Estimates for ideal, clean interfaces

| Formula | Functional | Remark | Ideal work of separation (W_sep) [J/m²] |
|---|---|---|---|
| P63/mmc Be (0001) on a Pnma CaTiO3 (001) substrate | ML-predicted r²SCAN+rVV10 | this method failed a lab check: work of separation | 1.2 |
| Pm-3m Pd3Sn (110) on a P4/nmm PbBrF (001) substrate | ML-predicted r²SCAN+rVV10 | this method failed a lab check: work of separation | 0.8 |